A fitted model's guesses for real and hypothetical materials (not simulated directly)

1. FrRbAs3 in Fmmm, Fr on As's site, in the growth that favours it most: ML-r2SCAN+rVV10 with HSE06 band edges (remark: further charges may be stable) defect formation enthalpy with the Fermi energy at midgap 1.7 eV
2. AgMg2InS4 in I-42m, silver hopping between interstitial positions, ion charge: 1, path: the easiest: ML-r2SCAN on a learned potential's paths migration energy 0.2 eV
3. Pd3W in contact with HfO2: ML-DFT-r2SCAN (remark: a learned potential made the glass; this method failed a lab check) effective metal work function 4.4 eV
4. Mn2MoGe in I4/mmm, (1 0 5)-oriented surface: ML-r2SCAN+rVV10 surface energy per unit area 2.0 J/m^2
5. AlAs0.4375Sb0.5625/Cd0.0625Mg0.9375Se on InP(001): ML-HSE06 with spin–orbit coupling (remark: this method failed a lab check) conduction band discontinuity ΔE_c (positive if higher in Cd0.0625Mg0.9375Se) -0.2 eV
6. amorphous As11Se85S4: ML-r2SCAN+rVV10 (remark: a learned potential made the glass) tensile modulus 12 GPa
7. Tb(OH)3 in P63/m, (10-10) surface, from the bulk band edges: ML-DFT-HSE06 (remark: 4f levels left out) ionization potential 6.5 eV
8. KAlTi2O6 in C2/c: ML-evGW0 predicted band gap 6.9 eV
9. La6PdAu2N in P2_1/c: ML-DFT-r2SCAN predicted band gap 0.0 eV
10. CsN2H5S2O6 in P2_12_12_1: ML-r2SCAN+rVV10 hole effective mass m_h* 19 m_e
11. BL Nb2PtSe7: ML-r2SCAN+rVV10 (remark: this method failed a lab check) energy per unit area required to separate the layers 0.34 J/m^2
12. CuFe2Co3 in P-3m1, (10-13) surface: ML-DFT-r2SCAN vacuum work function 4.7 eV
13. ordered CdSiAs1.5P0.5 in C2, (0 1 0)-oriented surface: ML-DFT-r2SCAN surface energy per unit area 0.7 J/m^2
14. AlSi3Ni5O in Cmm2: ML-DFT-r2SCAN E_f -0.7 eV per atom
15. C7H4FO5PZn2 in P2_1/c: ML-r2SCAN+rVV10 hole effective mass m_h* 7 m_e
16. ordered CaMgSi0.5Ge0.5Te4 in Pnma, tellurium vacancy (V_Te): ML-DD-RSH-CAM (remark: further charges may be stable) (0/+) thermodynamic transition level above the valence band edge 0.7 eV
17. NaYb2Cl7 in Cmmm: ML-DFT-r2SCAN predicted band gap 0.4 eV
18. AgInGeSe4 in I-4: ML-DFT-r2SCAN modulus of rigidity (G) 15 GPa
19. CdSiSb2 in P-4m2: ML-r2SCAN+rVV10 modulus of rigidity (G) 21 GPa
20. Mo on top of AlGaN2 (000-1): ML-r2SCAN with HSE06 band edges (remark: this method failed a lab check) n-type Schottky barrier 1.9 eV
21. NbBeSi in P-6m2: ML-DFT-r2SCAN intrinsic resistivity at 300 K 13 μΩ-cm
22. Y18CoSn16Ir2Pt8 in R-3: ML-DFT-r2SCAN predicted band gap 0.0 eV
23. Au3CuAl2 in P21/m: ML-DFT-r2SCAN free-carrier plasma frequency 5.8 eV
24. Cr3Ga on top of GaN (0001): ML-r2SCAN with HSE06 band edges (remark: this method failed a lab check) n-type Schottky barrier 0.7 eV